Estimates for ideal, clean interfaces

Cmcm CaTi2O4(010) on P4_2/mnm ZnF2(110) | ML-r²SCAN+rVV10 (remark: this method failed a lab check: work of separation) | work of separation 1.5 J/m²